crystal	theory	remark	mass density ρ_m [g/cm3]
non-crystalline Hf0.76Zr0.12Si0.09Ta0.03O2.02	ML-r2SCAN+rVV10	a learned potential made the glass	8.36
non-crystalline W0.25Si0.42Te0.33	ML-r2SCAN+rVV10	a learned potential made the glass	6.82
non-crystalline Ge0.61Sn0.2Ga0.19O1.9	ML-r2SCAN+rVV10	a learned potential made the glass	4.65
non-crystalline Ge0.53Sb0.21S0.26	ML-r2SCAN+rVV10	a learned potential made the glass	4.77
non-crystalline In0.57Sn0.34P0.09O1.76	ML-r2SCAN+rVV10	a learned potential made the glass	6.38
non-crystalline silicon lutetium lead oxynitride (Lu/(Si+Lu+Pb) = 0.38, Pb/(Si+Lu+Pb) = 0.06, N/(N+O) = 0.23)	ML-r2SCAN+rVV10	a learned potential made the glass	5.66
non-crystalline zinc zirconium magnesium oxynitride (Zr/(Zn+Zr+Mg) = 0.2, Mg/(Zn+Zr+Mg) = 0.11, N/(N+O) = 0.36)	ML-r2SCAN+rVV10	a learned potential made the glass	5.24
non-crystalline Sc0.6Te0.23S0.17	ML-r2SCAN+rVV10	a learned potential made the glass	4.26
non-crystalline Ge0.18Sb0.05S0.77	ML-r2SCAN+rVV10	a learned potential made the glass	2.61
a-Si₀.₅₈Sr₀.₄₂Ox	ML-r2SCAN+rVV10	a learned potential made the glass	3.42
non-crystalline Zr0.07Sb0.04Se0.89	ML-r2SCAN+rVV10	a learned potential made the glass	4.41
amorphous Ge36Te54Se10	ML-r2SCAN+rVV10	a learned potential made the glass	5.27
a-Sn–Ge–Se–S (32 at.% Sn, 18 at.% Ge, 33 at.% Se and 17 at.% S)	ML-r2SCAN+rVV10	a learned potential made the glass	4.92
amorphous Fe58B22Co20	ML-r2SCAN meta-GGA	a learned potential made the glass	7.55
amorphous Ti66Ge24Zn10 oxide	ML-r2SCAN+rVV10	a learned potential made the glass	4.11
amorphous Hf77Al23 oxynitride with 40% N	ML-r2SCAN+rVV10	a learned potential made the glass	8.80
non-crystalline Na0.53Ge0.26Nb0.21O1.31	ML-r2SCAN+rVV10	a learned potential made the glass	3.69
non-crystalline In0.24Si0.19Se0.57	ML-r2SCAN+rVV10	a learned potential made the glass	4.48
amorphous Si80Ti20 oxynitride with 64% N	ML-r2SCAN+rVV10	a learned potential made the glass	3.07
non-crystalline In0.39P0.36Zr0.25O1.98	ML-r2SCAN+rVV10	a learned potential made the glass	4.79
amorphous Si82Ca18 oxynitride with 9% N	ML-r2SCAN+rVV10	a learned potential made the glass	2.51
amorphous N81B14P5	ML-r2SCAN meta-GGA	a learned potential made the glass	2.79
amorphous N57Ta36La7 oxide	ML-r2SCAN+rVV10	a learned potential made the glass	5.43
non-crystalline Ga0.44In0.26Zn0.18W0.12O1.59	ML-r2SCAN+rVV10	a learned potential made the glass	6.03
non-crystalline Ni0.19Cu0.06Ge0.75	ML-r2SCAN meta-GGA	a learned potential made the glass	6.09
amorphous Si76Mg24 oxynitride with 64% N	ML-r2SCAN+rVV10	a learned potential made the glass	2.89
non-crystalline Si0.55B0.22Al0.14Zr0.09O1.82	ML-r2SCAN+rVV10	a learned potential made the glass	2.46
non-crystalline Si0.62La0.27Hf0.11O1.86	ML-r2SCAN+rVV10	a learned potential made the glass	4.27
non-crystalline La0.49Si0.41Ca0.1O1.66	ML-r2SCAN+rVV10	a learned potential made the glass	4.72
amorphous Al50P29Ti21 oxide	ML-r2SCAN+rVV10	a learned potential made the glass	2.98
non-crystalline Zr0.7Al0.23Sc0.07O1.85	ML-r2SCAN+rVV10	a learned potential made the glass	4.98
non-crystalline Ta0.54Hf0.18Si0.15Ge0.13O2.27	ML-r2SCAN+rVV10	a learned potential made the glass	6.56